K4MgBi2 (R-3m), (0001) surface by ML-r²SCAN -> ionization energy 2.8 eV
Mg3Te2Ni (P-3m1) by ML-r²SCAN -> bulk modulus 53 GPa
Sc6CoBi2(21-30) surface (P-6) by ML-r²SCAN -> work function 3.3 eV
CsCuHfSe3 (Cmcm) by ML-r2SCAN+rVV10 -> bulk modulus 41 GPa
I in the Cu matrix (T = 900 K) by ML-r²SCAN -> free energy of segregation to grain boundaries -1.3 eV
amorphous SiO2–HfO2 dielectric stack incorporating a layer of Be–Ge–O with cation fractions of 50% Be and 50% Ge by ML-r²SCAN (remark: a learned potential made the glass; this method failed a lab check; the HfO2 is largely crystalline) -> threshold shift 0.09 V
Ho3CuSnS7 (P63) by ML-r2SCAN+rVV10 -> mean linear thermal expansion at 300 K 11 ppm/K
Mg5B2P3H2S10N3 (P-1) by ML-HSE -> estimated band gap 4.0 eV
BaYCuSe3 (Cmcm), O(Se), growth conditions giving the lowest defect formation energy by ML-r2SCAN+rVV10 with HSE06 band edges (remark: further charges may be stable) -> formation energy with Fermi level in mid gap 1.5 eV
a-Se-Ga-S (21 at.% Ga and 18 at.% S, balance Se) by ML-r2SCAN+D3 (remark: a learned potential made the glass) -> formation energy -0.2 eV/atom
AuOF (Pnma), F(O), growth conditions giving the lowest defect formation energy by ML-r2SCAN+rVV10 with HSE06 band edges (remark: further charges may be stable) -> formation energy with Fermi level in mid gap 1.2 eV
Ca2Y3Mg11As3P22 (Pnma) by ML-HSE -> estimated band gap 1.3 eV
AlAs (001) covered by Hf2Si by ML-r²SCAN -> interface energy 0.8 J/m²
TbHP4O12 (P21/c), O vacancy by ML-HSE (remark: further charges may be stable; 4f levels left out) -> transition level above valence band (0/-1) 6.3 eV
Pt(111) on SnO2(110) (rutile structure) by ML-r2SCAN+rVV10 with HSE06 band edges -> electron barrier 0.3 eV
a-Al26.6Si14.3O40.2N18.9 by ML-HSE (remark: a learned potential made the glass) -> estimated gap with tail states 4.3 eV
HgAlSiSb3(1 0 1) surface (P4/nmm) by ML-r2SCAN+rVV10 -> work function 4.6 eV
TaSb (P213) by ML-r²SCAN -> formation energy -0.1 eV per atom
Au (111) bonded to Ta2O5 (110) (B-type pentoxide structure) by ML-r2SCAN+rVV10 (remark: this method failed a lab check) -> work of separation 0.7 J/m²
Li3NiFeSc3O8 (C2) by ML-r2SCAN+U (remark: without LO-TO splitting) -> highest zone-center phonon 612 cm⁻¹
Cu2SnTe3 (010) (Imm2)/MgTe2O5 (010) (Pbcn) stack by ML-r2SCAN+rVV10 (remark: this method failed a lab check) -> work of separation 0.3 J/m²
InBiS3 (P-1) by ML-r2SCAN+rVV10 -> bulk modulus 36 GPa
BaBeH4 (Cmcm), (010) surface, from the bulk band edges by ML-r²SCAN -> ionization energy 5.5 eV
NdCl3·6H2O (P2/c) by ML-HSE (remark: 4f levels left out) -> estimated band gap 6.9 eV
ZnSe (100) (F-43m)/Cu3NbSe4 (100) (P-43m) stack by ML-r2SCAN+rVV10 (remark: this method failed a lab check) -> work of separation 1.0 J/m²
Zr2Se (010) (Pnnm)/AgInS2 (101) (I-42d) stack, lattice match 4 by ML-r2SCAN+rVV10 (remark: this method failed a lab check) -> work of separation 2.5 J/m²
Sr4P2O (001) (I4/mmm)/LaVO4 (001) (P21/c) by ML-r2SCAN+rVV10 with HSE06 band edges -> valence offset (film less substrate) 3.9 eV
BaSr2As2 (P-3m1), Al(As) by ML-r2SCAN+rVV10 with HSE06 band edges (remark: further charges may be stable) -> transition level above valence band (+1/0) 0.7 eV
In0.8125Al0.1875As0.1875P0.8125/In0.125Al0.375Ga0.5As0.1875Sb0.8125 interface grown on ZnTe(001) by ML-HSE06 + spin-orbit coupling (remark: this method failed a lab check) -> electron barrier from the first layer into the second 0.5 eV
FrAsP2O8 (P-3), O on Fr's site by ML-r2SCAN with HSE06 band edges (remark: further charges may be stable) -> transition level above valence band (0/-1) 2.3 eV
Hf5In16Ga2Bi8 (I4/m) by ML-r²SCAN -> formation energy -0.1 eV per atom
BaYZn3GdO7 (P63mc), (10-10) surface, from the bulk band edges by ML-HSE -> ionization energy 6.0 eV